Approximate values from a learned model (not calculations)

* Sr₂AuCdMgSb (P3m1, No. 156): ML-r2SCAN+rVV10 shear modulus 22.2 GPa
* K₂LiCo₅O₁₄·5H₂O (P-1, No. 2): ML-r2SCAN meta-GGA shear modulus 20.7 GPa